Task: estimate the ML-r2SCAN+rVV10 result for Sm5Ge2Sb2 (Cmce).
Answer: enthalpy of formation -1.15 eV per atom

Task: estimate the ML-r²SCAN result for BaS3Hg5 (Aem2).
Answer: shear modulus of elasticity 12.5 GPa

Task: estimate the ML model of a dielectric-dependent hybrid + spin-orbit coupling result for the junction between β-(AlxGa1−x)2O3 (x = 0.25) and β-Al1.25In0.25Ga0.5O3 on β-Al0.5Ga1.5O3(001) (remark: this method failed a lab check).
Answer: CBO (second layer − the first layer) 0.25 eV

Task: estimate the ML-r2SCAN+rVV10 with HSE06 band edges result for a cubic RbCl(100)/orthorhombic Ag2O3(010) junction.
Answer: VBO (film − the substrate) -0.80 eV

Q: What does ML-r²SCAN give for the (100) facet of YFeRhSi2 (I-4m2)?
A: The work function is 4.14 eV.

Q: What does ML-r²SCAN give for Y3Ga5O12 (P2_12_12)?
A: The εs is 13.2.

Q: What does ML-r²SCAN give for the (111) facet of Nb4PtCr (Cmcm)?
A: The work function is 3.93 eV.

Q: What does ML-r²SCAN give for ScSnF5 (Immm)?
A: The effective mass of electrons is 1.02 m0.

Task: estimate the ML-r2SCAN, quasi-harmonic to first order result for Ca2V2O7 (C2/c).
Answer: r2SCAN-calculated average linear thermal expansivity at T = 300 K 4.6 10⁻⁶/K

Task: estimate the ML-r²SCAN result for the (201) facet of Ag3Au2 (P-1).
Answer: work function 4.68 eV

Task: estimate the ML-r²SCAN result for BaRaGd2Si4O13 (C2/c) (remark: without LO-TO splitting).
Answer: ω_max(Γ) 1069 1/cm

Q: What does ML-HSE06 give for the (001) facet of Mg5Cr2As2O16 (C2/m) (from the bulk band edges)?
A: The IP is 8.91 eV.

Task: estimate the ML-r²SCAN result for AgMgGaF6 (P-31c) (at 300 K).
Answer: phonon thermal conductivity of the isotopically pure crystal 1.93 W/m-K

Q: What does ML-r²SCAN give for Be2HfO4 (C222)?
A: The effective hole mass is 1.86 m0.

Q: What does ML-HSE06 give for BaWSe2F (P4/nmm)?
A: The estimated band gap Eg is 0.00 eV.

Q: What does ML-HSE06 + spin-orbit coupling give for the junction between AlAs1−xPx (x = 0.0625) and InxAl1−xP (x = 0.75) on AlP(110) (remark: this method failed a lab check)?
A: The CBO (second layer − the first layer) is 0.09 eV.

Q: What does ML-r2SCAN+rVV10 give for As6H8N6 (C2/c)?
A: The effective hole mass is 1.46 m0.

Q: What does ML-r²SCAN give for BaIrF6 (R-3)?
A: The effective mass of electrons is 22.5 m0.

Task: estimate the ML-r²SCAN result for the (1-10) facet of Y6CSe2 (P1).
Answer: surface energy per unit area 0.89 J/m²

Q: What does ML-r²SCAN give for In4Ga3Si6AgP12Au2 (P1)?
A: The K0 is 83 GPa.

Q: What does ML-r²SCAN give for CaCoAg4 (Cmcm)?
A: The enthalpy of formation is -0.01 eV per atom.

Q: What does ML-r2SCAN with HSE06's shift give for amorphous Ba55S45 oxide (remark: a learned potential made the glass; this method failed a lab check)?
A: The estimated optical band gap Eg from the Tauc plot is 5.88 eV.

Q: What does ML-r²SCAN give for a MnSi/β-Ga2O3(-201) Schottky contact?
A: The interfacial energy γ is 1.26 J/m².

Task: estimate the ML-r²SCAN result for the (100) facet of Bi2MgSe4 (P4_122).
Answer: surface energy per unit area 0.30 J/m²